Estimates from a network trained on simulations for known or invented materials.

BaSrW2O8 (space group I-4), (100) surface, from the bulk band edges | ML-DFT-HSE06 | ionisation energy 8.30 eV
amorphous W0.82Al0.18OxNy (N/(N+O) = 0.9) | ML-r2SCAN with HSE06's shift (remark: a learned potential made the glass; this method failed a lab check) | predicted Tauc band gap 2.79 eV
As2S2Sr5 (space group No. 14) | ML-DFT-r2SCAN (remark: without LO-TO splitting) | maximum zone-center phonon frequency (no LO-TO splitting) 244 cm^-1
AlBe2GaTe4(100) surface (space group No. 82) | an ML model of the study of adsorption in HSE06+D4 (starting from r2SCAN's structures) | O adsorption energy (HSE06+D4) -1.34 eV
Mo3Ti gate electrode on amorphous HfO2 | ML-DFT-r2SCAN (remark: a learned potential made the glass; this method failed a lab check) | Φ_m,eff 3.78 eV
AlAs(110) surface (space group No. 216) | ML-r2SCAN+rVV10 | surface formation energy 0.96 J/m²
Al5CuPd16Se4 (space group No. 25) | ML-DFT-r2SCAN | incompressibility 109 GPa
BaZrO3/Sr0.5Ba0.5HfO3 heterojunction, (001) orientation, at the in-plane lattice constant of BaZrO3 | an ML model of a dielectric-dependent hybrid with spin–orbit coupling (remark: this method failed a lab check) | hole barrier from BaZrO3 into Ba0.5Sr0.5HfO3 0.13 eV